Estimated by a model fitted to DFT

{"formula": "Fm-3m ZrC(100)/Cmcm ZrSi2(001)", "xc": "ML-predicted r²SCAN+rVV10", "ideal work of separation (W_sep) [J m-2]": 2.31}